Neural-network predictions for known or invented materials (not simulated directly).

[ML-r²SCAN] BeRbAsO4 (space group Pna21): effective mass of a hole (m*h) = 4.8 m_e